Surrogate-model predictions for real and hypothetical materials (not simulated directly).

## hexagonal Ti in P63/mmc, hexagonal, dilute Mg dopant
ML-r2SCAN meta-GGA results
heat of solution from its element: 0.65 eV

## Y2ZnMnO6 in C2/m, (110) surface, from the bulk band edges
ML-HSE06 hybrid DFT results
ionization potential: 5.88 eV

## Si2Mo4Se9 in R3m
ML-r2SCAN meta-GGA results
shear modulus: 26.9 GPa

## AlCuNiGe in Pmmn
ML-r2SCAN meta-GGA results
plasma frequency: 5.47 eV